Properties predicted by machine learning for possibly hypothetical materials.

Formula	Space group	Case	Functional	Remark	Result
Pt₃As₄	Cmcm, orthorhombic	-	ML-r²SCAN+rVV10	-	formation energy from the elements -0.40 eV atom⁻¹
ordered AlIn₀.₅Ga₀.₅O₃	P1, triclinic	interstitial gallium (Gaᵢ)	ML-r²SCAN with HSE06 band edges	further charges may be stable	(0/-) level relative to the valence band maximum 4.68 eV
Sc₂Fe₂CoRu	C2/m, monoclinic	-	ML-r2SCAN	-	K0 141 GPa
ZnS₁₋ₓTeₓ (x = 0.5)/Si₁₋ₓGeₓ (x = 0.875) heterojunction on Si₀.₈₁₂₅Ge₀.₁₈₇₅(110)	-	-	ML-HSE06 + spin-orbit coupling	this method failed a lab check	CBO (Si₀.₁₂₅Ge₀.₈₇₅ relative to ZnS₀.₅Te₀.₅) -0.30 eV